Calculated results with some random noise added

Calculations on Ca_Hf-Y_Hf in monoclinic hafnium(IV) oxide with approximate HSE06 (remark: the host may rearrange around Ca_Hf–Y_Hf(-1); the host may rearrange around Ca_Hf(0)) yield a binding energy (positive if they attract) (Ca_Hf(0) + Y_Hf(-1) → Ca_Hf–Y_Hf(-1)) of 0.45 eV.
Calculations on La_Hf-Y_Zr in monoclinic hafnium zirconate in #7 (chemically ordered alloy) with approximate HSE06 yield a binding energy (positive if they attract) (La_Hf(-1) + Y_Zr(-1) → La_Hf–Y_Zr(-2)) of -0.43 eV.
Calculations on Cu_Ga-Zn_Ga in zinc-blende gallium monoarsenide in #216 with approximate HSE06 yield a binding energy (positive if they attract) (Cu_Ga(0) + Zn_Ga(-1) → Cu_Ga–Zn_Ga(-1)) of -0.29 eV.
With approximate HSE06, we obtain for O_N-N_i in 2H-aluminium nitride (remark: O_N–N_i(+3) is lower with its parts further apart; the host may rearrange around O_N–N_i(+3)) a binding energy (positive if they attract) (O_N(+1) + N_i(+2) → O_N–N_i(+3)) of -1.95 eV.
With approximate HSE06, we obtain for C on N's site next to Mn on Ga's site in wurtzite GaN in P63mc a binding energy (positive if they attract) (between neutral defects) of 1.19 eV.